| formula | symmetry | functional | formation energy [eV per atom] |
|---|---|---|---|
| SrFeAl9 | P63/mmc | ML-r2SCAN | -0.18 |